Within ML-DFT (r2SCAN), CrRe/amorphous silica (remark: a learned potential made the glass; this method failed a lab check) is found to have an effective work function of 4.1 eV.
crystalline ReW/amorphous alumina was studied in ML-DFT (r2SCAN) (remark: a learned potential made the glass; this method failed a lab check), where its effective work function equals 4.6 eV.
crystalline Zr3WN4/amorphous alumina was studied in ML-DFT (r2SCAN) (remark: a learned potential made the glass; this method failed a lab check), where its effective work function equals 4.5 eV.
Within ML-DFT (r2SCAN), largely disordered Au3Ca on amorphous HfO2 (remark: a learned potential made the glass; this method failed a lab check) is found to have an effective work function of 3.9 eV.